Approximate values from a learned model for possibly hypothetical materials

ScTiNb₈Mo₆ (001) surface [Fmmm] by ML-r2SCAN => E_vac − EF 4.2 eV
Ge4O [Cmce], (010) surface by ML-r2SCAN => E_vac − EF 4.9 eV
Ca₂RhPd₃Sb₄ (001) surface [P4̄m2] by ML-r2SCAN => E_vac − EF 3.6 eV
La₃HfNiPd₂Rh₈ (011̄3) surface [P3m1] by ML-r2SCAN => E_vac − EF 3.6 eV
Mg₅Ni₆Ge (100) surface [Immm] by ML-r2SCAN => E_vac − EF 4.2 eV
Sn₂MoAl₃ (101̄0) surface [P6₃/mmc] by ML-r2SCAN => E_vac − EF 4.2 eV
Ca₃Tc₂Pt (011̄2) surface [P3̄m1] by ML-r2SCAN => E_vac − EF 2.8 eV
Ta₆Ti₃AlGeRh₁₅ (221) surface [Pm3̄] by ML-PBEsol => E_vac − EF 4.4 eV
Mn₃GeP₄ (401) surface [Cm] by ML-r2SCAN => E_vac − EF 4.9 eV
Ag₈In₃ (001) surface [C2/m] by ML-r2SCAN => E_vac − EF 4.3 eV
Ti₃S (101) surface [P4₂/n] by ML-r2SCAN => E_vac − EF 3.5 eV
Am₆Mn₆Nb₃VO₃₂ (110) surface [P2₁2₁2₁] by ML-r2SCAN => E_vac − EF 5.6 eV